Machine-learning estimates, not calculations

[estimated HSE06] rutile GeO2 (P42/mnm), 1NN complex of a single S atom replacing O with the F-on-O substitution: E_B (neutral) = 0.26 eV
[ML-HSE06] hexagonal La2O3, 1NN complex of an empty O lattice site with the Ta-on-La substitution: binding energy (positive if they attract) (between neutral defects) = 0.42 eV
[estimated HSE06] Hf0.5Zr0.5O2 in hafnia's polar orthorhombic form, with Hf and Zr in alternate (001) planes, Ca_Zr-Na_i pair: binding energy for E_F pinned at the conduction band's bottom = 0.18 eV
[estimated HSE06] zinc-blende GaAs, nearest-neighbor pair of a Cr interstitial and Na at a Ga site: binding energy for Na_Ga(-1) + Cr_i(+1) → Na_Ga–Cr_i(0) = 1.47 eV
[surrogate HSE06] β-Ga2O3, nearest-neighbour configuration of the B-on-Ga substitution and Ti on the Ga sublattice: binding energy of the neutral pair = 0.14 eV
[ML-estimated HSE06] 3C-SiC, vacancy of C next to interstitial Li: binding energy of the complex formed via v_C(0) + Li_i(+1) + e⁻ → v_C–Li_i(0) = 1.36 eV
[estimated HSE06] corundum (Al2O3), Li on Al's site next to interstitial F: binding energy for all-neutral constituents = 1.59 eV
[ML-estimated HSE06] m-ZrO2, substitutional Be on the Zr site in the first coordination shell of Sn on the Zr sublattice: binding energy for Be_Zr(-2) + Sn_Zr(0) → Be_Zr–Sn_Zr(-2) = 0.25 eV
[ML-predicted HSE06] wurtzite AlN, Fe replacing an Al atom paired with an extra, interstitial Al atom: binding energy of the 0 complex = 2.1 eV
[ML-estimated HSE06] zircon-type HfSiO4, nearest-neighbor pair of substitutional titanium on the hafnium sublattice and a Se_O substitution: binding energy for Se_O(0) + Ti_Hf(0) → Se_O–Ti_Hf(0) = 0.74 eV
[ML-HSE06] Cu2O (Pn-3m), Li on the Cu site next to an Y_Cu substitution: binding energy when E_F lies at the valence band's top = -2.57 eV
[estimated HSE06] anatase TiO2 (I41/amd), silicon replacing an oxygen atom next to a potassium interstitial: defect-pair binding energy for Si_O(+6) + K_i(+1) → Si_O–K_i(+7) = -0.43 eV
[ML-predicted HSE06] β-Si3N4, nearest-neighbour configuration of substitutional Nb on the Si site and Sn occupying one Si site: defect-pair binding energy for Nb_Si(+1) + Sn_Si(0) → Nb_Si–Sn_Si(+1) = 0.07 eV
[ML-predicted HSE06] zinc-blende SiGe (F-43m), boron replacing a germanium atom next to a bromine atom occupying a germanium site, an ordered alloy: binding energy with the Fermi level at the conduction band's bottom = 0.19 eV
[surrogate HSE06] monoclinic HfO2, Ba_Hf-Sr_Hf complex: binding energy (positive if they attract) (between neutral defects) = 1.71 eV
[ML-HSE06] 2H-WS2, Y atom occupying a W site beside an As atom occupying a S site: energy lowering upon pairing, As_S(0) + Y_W(0) + h⁺ → As_S–Y_W(+1) = 0.76 eV
[estimated HSE06] α-quartz SiO2, Cr_i-Cu_i complex: binding energy (positive if they attract) (Fermi level at mid-gap) = -0.12 eV
[estimated HSE06] silicon, Sc_Si substitution next to a Ni interstitial: binding energy (positive if they attract) (Sc_Si(+1) + Ni_i(0) → Sc_Si–Ni_i(+1)) = 0.97 eV
[ML-estimated HSE06] diamond, Al_C-Co_i complex: equilibrium binding energy at mid-gap = 1.54 eV
[ML-HSE06] wurtzite BeO (P63mc), fluorine atom at an interstitial site beside titanium replacing a beryllium atom: energy released by the reaction Ti_Be(-2) + F_i(-3) → Ti_Be–F_i(-5) = 0.47 eV
[ML-HSE06] wurtzite ZnO, Ga_O-H_i pair: pair binding energy at total charge +4 = -1.12 eV
[estimated HSE06] bulk 2H-WSe2, Be substituting for W adjacent to the V_W defect: reaction energy gain for Be_W(-2) + v_W(-1) → Be_W–v_W(-3) = 0.47 eV
[ML-estimated HSE06] zinc-blende CdTe, first-neighbour pair formed by an interstitial Cu atom and Ag at a site normally held by Cd: complex binding energy with E_F at the valence band's top = 0.31 eV
[ML-HSE06] rutile SnO2, nearest-neighbor pair of a Li atom occupying a Sn site and Ga at a Sn site: binding energy for E_F pinned at mid-gap = 0.29 eV